## Cmc21 Si2N2O(110) on I222 Ag2BaSnS4(001)
ML-r2SCAN+rVV10 with HSE06 band edges results
ΔEv (Si2N2O relative to Ag2BaSnS4): -2.16 eV

## W on 6H-SiC(0001)
ML-r2SCAN meta-GGA results
interfacial energy γ: 2.50 J m⁻²

## Pd3Te4 (Fd-3m)
ML-optB86b-vdW results
predicted band-gap energy: 0.00 eV

## film of RbTbS2(10-11) on tetragonal PbTiO3(100)
ML-r2SCAN+rVV10 results
remark: this method failed a lab check
work of separation (WoS): 0.75 J m⁻²